# A fitted model's guesses for known or invented materials

Within ML-r²SCAN, IrNiTi6 [No. 65] is found to have a Weiss constant θ of 85 K.